Machine-learning estimates, not calculations

crystal & system & theory & remark & result \\
\hline
diamond cubic Si & Be on Si's site next to interstitial Ni & estimated HSE06 & shallow levels aren't counted & -1/-2 level, VBM-referenced 0.84 eV \\
β-Ga2O3 & Cl on O's site next to interstitial N & ML-estimated HSE06 & shallow levels aren't counted & transition level for +2/0 relative to the VBM 1.92 eV \\